Output of a DFT surrogate for materials that may not exist (not simulated directly):

ML-r²SCAN+rVV10 run on In10Au5I14Br21 in P312, trigonal finished: effective mass of holes = 4 m_0
ML-r²SCAN+rVV10 run on Pb2S2Se6 in P21/c, monoclinic finished: rigidity modulus = 11 GPa
ML-RPBE run on Tl2Ti3O6 in C2/m, monoclinic, (010) surface plane finished: ΔE_OH* (RPBE) = -0.9 eV
ML-r²SCAN+rVV10 run on amorphous Pt67Si18Zr15 oxide (remark: a learned potential made the glass) finished: formation energy per atom (E_form) = -1.9 eV per atom